Surrogate-model predictions

Calculations on Au on C's site next to interstitial Ni in C [Fd-3m] with ML-HSE06 (remark: shallow levels aren't counted) yield a transition level above valence band (-1/-2) of 4.26 eV.
Calculations on a vacancy on the O sublattice with the Na_i defect as its nearest neighbour in theta-Al2O3 [C2/m] with ML-estimated HSE06 (remark: shallow levels aren't counted) yield a ε(+1/0) referenced to the valence band edge of 5.44 eV.
Calculations on Mn occupying one In site paired with one Be atom in place of a host In atom at nearest-neighbour distance in c-In2O3 with estimated HSE06 (remark: shallow levels aren't counted) yield a +2/+1 ionization level above the VBM of 0.57 eV.
Calculations on the In_Si substitutional defect as a nearest neighbour of the Sn-on-Si substitution in β-Si3N4 [P63/m] with ML-HSE06 (remark: shallow levels aren't counted) yield a thermodynamic charge transition level (-1/-3) from the valence band of 4.6 eV.
Calculations on a nearest-neighbor pair of Se at an O site and substitutional As on the O sublattice in polar orthorhombic HfO2 with ML-estimated HSE06 (remark: shallow levels aren't counted) yield an energy of the +3/+1 transition above the valence band top of 2.21 eV.
With ML-estimated HSE06, we obtain for an arsenic atom occupying an oxygen site next to a Mg_Zn substitution in wurtzite ZnO [P63mc] (remark: shallow levels aren't counted) an energy of the +2/+1 transition above the valence band top of 0.38 eV.
With ML-estimated HSE06, we obtain for the Be-on-Ga substitution next to substitutional Hf on the In site in InGaZnO4 [P2/m] (an ordered alloy) (remark: shallow levels aren't counted) a E(+1/0) − E_VBM of 0.47 eV.
With estimated HSE06, we obtain for the Zn_Ti-N_i complex in rutile TiO2 [P42/mnm] (remark: shallow levels aren't counted) a transition level above valence band (+1/0) of 0.93 eV.
With surrogate HSE06, we obtain for Sc on Ca's site next to interstitial Na in fluorite CaF2 (remark: shallow levels aren't counted) a ε(+1/0) above the valence band maximum of 7.84 eV.
Calculations on the first-neighbour pair formed by the As-on-In substitution and a single Se atom replacing P in zinc-blende InP with estimated HSE06 (remark: shallow levels aren't counted) yield a ε(+2/+1) above the valence band maximum of 0.02 eV.
With ML-predicted HSE06, we obtain for a complex of a Ca atom occupying a Sn site and W replacing a Sn atom in rutile SnO2 [P42/mnm] (remark: shallow levels aren't counted) a thermodynamic charge transition level (+2/+1) from the valence band of 0.07 eV.
Calculations on the Al_Si-F_C complex in 4H-SiC with ML-estimated HSE06 (remark: shallow levels aren't counted) yield a ε(+2/0) above the valence band maximum of 1.56 eV.
Calculations on one As atom in place of a host N atom in the first coordination shell of one Sn atom in place of a host B atom in c-BN with ML-estimated HSE06 (remark: shallow levels aren't counted) yield a +1/-1 charge-state transition energy above the VBM of 4.73 eV.
Calculations on Cl on N's site next to interstitial Cr in wurtzite AlN with surrogate HSE06 (remark: shallow levels aren't counted) yield a ε(+3/+2) referenced to the valence band edge of 2.29 eV.
Calculations on Be at a site normally held by Zr directly beside Si substituting for Zr in monoclinic ZrO2 [P21/c] with estimated HSE06 (remark: shallow levels aren't counted) yield a ε(0/-2) − E_V of 1.59 eV.
Calculations on one As atom in place of a host Ga atom directly beside a single Ni interstitial in beta-Ga2O3 with surrogate HSE06 (remark: shallow levels aren't counted) yield a ε(+4/+3) referenced to the valence band edge of 1.83 eV.
With surrogate HSE06, we obtain for a nearest-neighbor pair of a Ca atom occupying a W site and an Al_W substitution in 2H-WS2 [P63/mmc] (remark: shallow levels aren't counted) a thermodynamic charge transition level (0/-1) from the valence band of 0.09 eV.
Calculations on the I_O-Ni_i pair in wurtzite BeO with estimated HSE06 (remark: shallow levels aren't counted) yield a +1/-1 thermodynamic level (from VBM) of 7.37 eV.
With ML-estimated HSE06, we obtain for the F_P-Li_i pair in zinc-blende GaP (remark: shallow levels aren't counted) a transition level above valence band (+2/+1) of 0.53 eV.
Calculations on the H_i-Ni_i pair in cubic Sc2O3 [Ia-3] with estimated HSE06 (remark: shallow levels aren't counted) yield a E(0/-1) − E_VBM of 4.02 eV.
Calculations on interstitial Mn next to interstitial Si in diamond cubic Si [Fd-3m] with ML-predicted HSE06 (remark: shallow levels aren't counted) yield a 0/-1 level, VBM-referenced of 1.13 eV.
Calculations on the nearest-neighbour configuration of substitutional N on the As site and one Si atom in place of a host Al atom in zinc-blende AlAs [F-43m] with estimated HSE06 (remark: shallow levels aren't counted) yield a transition level above valence band (+1/-1) of 1.78 eV.
Calculations on Zr on Mg's site next to interstitial Be in MgO [Fm-3m] with surrogate HSE06 (remark: shallow levels aren't counted) yield a transition level above valence band (+4/+3) of 3.93 eV.
With surrogate HSE06, we obtain for substitutional In on the Si sublattice next to La substituting for Si in Si2N2O [Cmc21] (remark: shallow levels aren't counted) a transition level above valence band (-1/-2) of 2.54 eV.